A fitted model's guesses for possibly hypothetical materials (not first-principles results):

Within ML-HSE06, Mn at the As position in As1 Ca3 Cl3 in Pm3̄m, #221 (remark: further charges may be stable) is found to have a (0/-) defect level above the top of the valence band of 1.6 eV. Within ML-r2SCAN, Ba2 Bi2 O5 in P3̄, #147 is found to have a predicted energy band gap of 2.8 eV. Within ML-r2SCAN on a learned potential's paths, Alᵢ diffusion in ordered In₀.₈₇₅Al₀.₁₂₅As in F4̄3m, #216 (ion charge: 3, path: the easiest) is found to have a migration barrier E_m of 1.3 eV. Within an ML model of the study of a defect (r2SCAN+rVV10, against HSE06's band edges, with one trapped carrier's self-interaction removed), Br at the S position in ordered Mg₀.₂₅Zn₀.₇₅Te₀.₂₅S₀.₇₅ in P1̄, #2 (remark: further charges may be stable) is found to have a mid-gap defect formation energy in the most favourable chemical-potential limit of 0.3 eV.